Surrogate-model predictions

cubic ZnTe(110)/tetragonal AgAlS2(101) stack
functional: estimated r2SCAN+rVV10
work of separation: 0.61 J m-2

tetragonal HfSiO4(110)/orthorhombic NdBO3(011) stack
functional: estimated r2SCAN+rVV10
work of separation: 1.07 J m-2

cubic Ta3Al2C(110)/hexagonal TiSe(10-10) stack
functional: estimated r2SCAN+rVV10
work of separation: 2.59 J m-2

hexagonal ThNi2(0001)/trigonal SrMg2Sb2(0001) stack
functional: estimated r2SCAN+rVV10
remark: this method failed a lab check: work of separation
work of separation: 2.08 J m-2

P6422 TaSi2(0001) on P212121 BaGeO3(001)
functional: estimated r2SCAN+rVV10
remark: this method failed a lab check: work of separation
work of separation: 0.99 J m-2

Pnma MoGe2(001) on Fm-3m K2O(110)
functional: estimated r2SCAN+rVV10
remark: this method failed a lab check: work of separation
work of separation: 1.38 J m-2

hexagonal Co(10-10)/orthorhombic BaAg2(011) stack
functional: estimated r2SCAN+rVV10
work of separation: 1.99 J m-2

cubic NdPt2(110)/hexagonal Ta2AlC(0001) stack
functional: estimated r2SCAN+rVV10
work of separation: 4.37 J m-2

orthorhombic ScAlN2(100) [wurtzite (11-20)]/SiO2(101) [P41212] stack
functional: estimated r2SCAN+rVV10
work of separation: 2.37 J m-2

orthorhombic Pd7Se4(010)/tetragonal CdZnTe2(112) [zincblende (110)] stack
functional: estimated r2SCAN+rVV10
remark: this method failed a lab check: work of separation
work of separation: 1 J m-2

cubic Na(110)/tetragonal ZnSiAs2(110) stack
functional: estimated r2SCAN+rVV10
remark: this method failed a lab check: work of separation
work of separation: 1.17 J m-2

Al(001) deposited on corundum-type Ga2O3(0001)
functional: estimated r2SCAN+rVV10
remark: this method failed a lab check: a work of adhesion's change between two substrates
work of separation: 1.62 J m-2

hexagonal Mg(10-10)/hexagonal AlN(0001)A stack
functional: estimated r2SCAN+rVV10
remark: this method failed a lab check: work of separation
work of separation: 2.86 J m-2

cubic NbIr3(100)/orthorhombic Sr2Si(001) stack
functional: estimated r2SCAN+rVV10
remark: this method failed a lab check: work of separation
work of separation: 3.14 J m-2

tetragonal RbN3(100)/hexagonal MgTe(10-10) stack
functional: estimated r2SCAN+rVV10
work of separation: 0.45 J m-2

Cd(0001) on TiC(110) (rock salt structure)
functional: estimated r2SCAN+rVV10
remark: this method has passed no lab check, and failed one on pairs that react
work of separation: 2.13 J m-2

tetragonal In(101)/orthorhombic ScAlN2(100) [wurtzite (11-20)] stack
functional: estimated r2SCAN+rVV10
remark: this method failed a lab check: work of separation
work of separation: 1.22 J m-2

tetragonal Nb5Se4(100)/orthorhombic ScAlN2(010) [wurtzite (10-10)] stack
functional: estimated r2SCAN+rVV10
remark: this method failed a lab check: work of separation
work of separation: 1.15 J m-2

monoclinic HfS3(001)/tetragonal Ba2HfS4(001) stack
functional: estimated r2SCAN+rVV10
work of separation: 0.34 J m-2

cubic Cu(100)/orthorhombic Ag2BaSnSe4(001) stack
functional: estimated r2SCAN+rVV10
remark: this method failed a lab check: work of separation
work of separation: 1.44 J m-2

cubic PdGa(110)/orthorhombic Sb2S3(100) stack
functional: estimated r2SCAN+rVV10
remark: this method failed a lab check: work of separation
work of separation: 0.9 J m-2

monoclinic GdNbO4(110)/orthorhombic YFeO3(110) stack
functional: estimated r2SCAN+rVV10
work of separation: 1.52 J m-2

hexagonal Sc5Si3(0001)/cubic MgPd(111) stack
functional: estimated r2SCAN+rVV10
work of separation: 3.64 J m-2

cubic PtSn2(111)/orthorhombic NiGe(101) stack
functional: estimated r2SCAN+rVV10
work of separation: 1.7 J m-2